Machine-learning estimates, not calculations

Within ML-predicted r2SCAN+rVV10, MgSiAs<sub>2</sub>(101) on top of PdSe<sub>2</sub>(001) is found to have a work of separation (WoS) of 0.58 J m⁻².

Within ML-predicted r2SCAN+rVV10, AuSn(10-10) on top of Ni<sub>3</sub>Sn<sub>4</sub>(100) is found to have a work of separation (WoS) of 1.98 J m⁻².

CrB<sub>4</sub>(100) on top of Hf<sub>3</sub>Ge<sub>2</sub>(100) was studied in ML-predicted r2SCAN+rVV10, where its work of separation (WoS) equals 4.45 J m⁻².

Nb<sub>3</sub>Se<sub>4</sub>(10-10) on top of Ta<sub>3</sub>Al<sub>2</sub>C(100) was studied in ML-predicted r2SCAN+rVV10, where its work of separation (WoS) equals 2.34 J m⁻².